Calculated results with some random noise added

Q: What does approximate DFT-HSE06 give for the carbon-oxygen pair (C$_\text{N}$–O$_\text{N}$) in h-BN (P6$_3$/mmc)?
A: The transition level above valence band (+1/0) is 1.42 eV.